Learned estimates of DFT results for real and hypothetical materials (not simulated directly)

ML-r2SCAN with HSE06 band edges run on Rb₂MgSi (P4̄3m), Rb self-interstitial (remark: further charges may be stable) finished: transition level above valence band (+1/0) = 0.7 eV
ML-r²SCAN run on amorphous SiO2/HfO2 with an oxide layer of 75% Rb and 25% Y (remark: a learned potential made the glass; this method failed a lab check; the HfO2 is largely crystalline) finished: threshold shift = -1.74 V